Approximate values from a learned model for materials that may not exist (not simulated directly)

monoclinic Ag1 N1 Sr2 Zn1 (No. 11), nitrogen vacancy diffusion, path: the easiest by ML-r²SCAN on a learned potential's paths -> migration energy 1.37 eV
rhombohedral Ca4 Ir1 S6 (No. 167), calcium vacancy diffusion, path: the easiest by ML-r²SCAN on a learned potential's paths -> migration energy 1.01 eV
YTaSb2O7 (C2221), Sb migration by the interstitial mechanism, charge: 2, path: the easiest by ML-HSE06 on a learned potential's paths -> migration energy 0.71 eV
tetragonal Sn12 Ti3 Zn1 (No. 123), Sn_i migration, path: the easiest by ML-r²SCAN on a learned potential's paths -> migration energy 0.23 eV